Estimates for ideal, clean interfaces

Formula  Method  Remark  Result
Si(110)/Dy$_2$O$_2$Te(103) interface  ML-r²SCAN+rVV10  -  work of separation per unit area 1.44 J m⁻²
TiIr$_3$(100)/Cu$_2$GeTe$_3$(010) interface  ML-r²SCAN+rVV10  -  work of separation per unit area 2.78 J m⁻²
SrAg$_5$(0001)/SiO$_2$(101) (P4$_1$2$_1$2) interface  ML-r²SCAN+rVV10  this method failed a lab check: work of separation  work of separation per unit area 2.09 J m⁻²
NiAs(10$\bar{1}$1)/PdGe(011) interface  ML-r²SCAN+rVV10  -  work of separation per unit area 2.02 J m⁻²
HoHg(110)/Co$_2$B(211) interface  ML-r²SCAN+rVV10  -  work of separation per unit area 3.11 J m⁻²
Os(10$\bar{1}$0)/NaYS$_2$(0001) interface  ML-r²SCAN+rVV10  this method failed a lab check: work of separation  work of separation per unit area 0.57 J m⁻²
NdCd(110)/Cu$_3$TaS$_4$(100) interface  ML-r²SCAN+rVV10  this method failed a lab check: work of separation  work of separation per unit area 1.59 J m⁻²
SnF$_3$(110)/AgGaTe$_2$(110) interface  ML-r²SCAN+rVV10  -  work of separation per unit area 0.36 J m⁻²
La$_3$TaO$_7$(100)/cubic C(100) interface  ML-r²SCAN+rVV10  -  work of separation per unit area 1.33 J m⁻²
Cu(110)/monoclinic BiVO$_4$(010) interface  ML-r²SCAN+rVV10  this method failed a lab check: work of separation  work of separation per unit area 1.25 J m⁻²
Cmcm TaB(111) on Pm-3m HoTl(111)  ML-r²SCAN+rVV10  -  work of separation per unit area 2.93 J m⁻²
Cu$_3$Al(100)/Se(10$\bar{1}$0) interface  ML-r²SCAN+rVV10  this method failed a lab check: work of separation  work of separation per unit area 1.26 J m⁻²
LiF(100)/ZnGa$_2$Se$_4$(100) interface  ML-r²SCAN+rVV10  -  work of separation per unit area 0.12 J m⁻²
YCu$_5$(10$\bar{1}$0)/Hf$_2$S(0001) interface  ML-r²SCAN+rVV10  -  work of separation per unit area 3.62 J m⁻²
P63mc CdSe(10-10) on P-3m1 Ge2Sb2Te5(0001)  ML-r²SCAN+rVV10  -  work of separation per unit area 0.33 J m⁻²
MoGe$_2$(101)/cubic CdS(110) interface  ML-r²SCAN+rVV10  this method failed a lab check: work of separation  work of separation per unit area 1.22 J m⁻²
TaN(10$\bar{1}$0) (P$\bar{6}$2m)/RbBr(110) interface  ML-r²SCAN+rVV10  this method failed a lab check: work of separation  work of separation per unit area 0.74 J m⁻²
Mg(0001) on HfSiO4(100) (zircon structure)  ML-r²SCAN+rVV10  this method failed a lab check: a work of adhesion's change between two substrates  interface separation energy 0.82 J m⁻²
Bi(01$\bar{1}$2)/ScS(100) interface  ML-r²SCAN+rVV10  -  work of separation per unit area 0.76 J m⁻²
P42/mnm CrO2(110) on I-42d CuGaSe2(101)  ML-r²SCAN+rVV10  this method failed a lab check: work of separation  work of separation per unit area 1.13 J m⁻²
Rh(111)/TiSi(001) interface  ML-r²SCAN+rVV10  -  work of separation per unit area 4.43 J m⁻²
ScPdSb(100)/Ag$_2$SiS$_3$(001) interface  ML-r²SCAN+rVV10  -  work of separation per unit area 1.45 J m⁻²
P6/mmm NbAu2(10-11) on Fd-3m LuIr2(100)  ML-r²SCAN+rVV10  -  work of separation per unit area 3.66 J m⁻²
Cu$_3$Al(021)/Au(100) interface  ML-r²SCAN+rVV10  -  work of separation per unit area 2.76 J m⁻²